| compound | method | density [g/cm³] |
|---|---|---|
| SbTeSe glass (atomic ratio Sb:Te:Se = 14:37:49) | an ML model of a learned potential | 5.24 |
| Al₁₄.₈Y₁₂.₅Si₁₀.₆O₆₂.₁ glass | an ML model of a learned potential | 3.57 |
| a-Si-Ti-O (cation ratio Si:Ti = 89:11) | an ML model of a learned potential | 2.23 |
| amorphous Sb65Al23Ti9Mg3 oxide | an ML model of a learned potential | 4.18 |
| GeSbSe glass (atomic ratio Ge:Sb:Se = 24:21:55) | an ML model of a learned potential | 4.84 |
| GaGeAsSe glass (atomic ratio Ga:Ge:As:Se = 15:45:9:31) | an ML model of a learned potential | 4.81 |
| amorphous S29Mg18Se41Te12 | an ML model of a learned potential | 3.72 |
| Mg₂₀.₅Sc₁₆.₆La₄.₄Si₂.₂O₅₆.₃ glass | an ML model of a learned potential | 3.84 |
| Si₁₉.₆Ti₁₀.₅Sr₄.₉O₆₅ glass | an ML model of a learned potential | 3.01 |
| amorphous As42Ta28Al18Ti12 oxide | an ML model of a learned potential | 4.49 |
| Si₂₀.₂Sc₁₅.₇Ta₁.₅O₅₁.₉N₁₀.₆ glass | an ML model of a learned potential | 3.27 |
| AsTeSe glass (atomic ratio As:Te:Se = 20:45:35) | an ML model of a learned potential | 5.03 |